ML estimates for materials that may not exist (not simulated directly).

Crystal & Space group & Case & Theory & ΔE_f [eV] \\
\hline
Ca2O6PSc & #14 & neutral O vacancy, under oxygen-rich conditions & ML-r²SCAN & 6.1 \\
LaHf3N4 & P-31m & neutral N vacancy, N-rich & ML-r²SCAN & 3.8 \\